Estimates for ideal, clean interfaces

estimated r2SCAN+rVV10 gives anti-ThCr2Si2-type La2BiO2(101) on cubic AlP(100) (remark: this method failed a lab check: work of separation) a work of separation of 1.5 J/m².
estimated r2SCAN+rVV10 gives Tl(0001) on Sr-ended SrZrO3(101) (remark: this method failed a lab check: a work of adhesion's change between two substrates) a work of separation of 0.6 J/m².
estimated r2SCAN+rVV10 predicts that P63/mcm Hf5Si3(10-10) on P6/mmm YSi2(10-11) has a work of separation of 2.9 J/m².
estimated r2SCAN+rVV10 gives hexagonal WC(11-20) on tetragonal AgAlS2(103) (remark: this method failed a lab check: work of separation) a work of separation of 2.5 J/m².
estimated r2SCAN+rVV10 gives hexagonal Ti2AlC(0001) on bcc Cs(110) a work of separation of 0.7 J/m².
estimated r2SCAN+rVV10 gives rhombohedral SrCN2(01-12) on rhombohedral Bi2Se3(0001) a work of separation of 0.3 J/m².
estimated r2SCAN+rVV10 gives rhombohedral RbYS2(10-14) on orthorhombic CaCl2(110) a work of separation of 0.6 J/m².
estimated r2SCAN+rVV10 predicts that Fd-3m Ge(100) on Im-3 IrP3(100) has a work of separation of 1.6 J/m².
estimated r2SCAN+rVV10 predicts that hexagonal Ti(0001) on NiAs-type RhTe(10-10) has a work of separation of 3.5 J/m².
estimated r2SCAN+rVV10 predicts that Im-3m Li(110) on Cmcm BaPdS2(010) (remark: this method failed a lab check: work of separation) has a work of separation of 1.4 J/m².
estimated r2SCAN+rVV10 gives Pm-3m AuZn(110) on P63/mmc Mg(10-10) a work of separation of 2.1 J/m².
estimated r2SCAN+rVV10 gives fcc Pt(111) on cubic Cu3TaSe4(110) (remark: this method failed a lab check: work of separation) a work of separation of 1.3 J/m².
estimated r2SCAN+rVV10 predicts that tetragonal Zr3GeO8(103) on rhombohedral CaCN2(11-20) has a work of separation of 1.3 J/m².
estimated r2SCAN+rVV10 predicts that bcc V(100) on cubic BaS(100) (remark: this method failed a lab check: work of separation) has a work of separation of 1.1 J/m².
estimated r2SCAN+rVV10 predicts that AuCu3-type TmIn3(100) on tetragonal SnO2(100) (remark: this method failed a lab check: work of separation) has a work of separation of 2.4 J/m².
estimated r2SCAN+rVV10 gives C15 MgCu2(111) on B2 VTc(111) a work of separation of 3.6 J/m².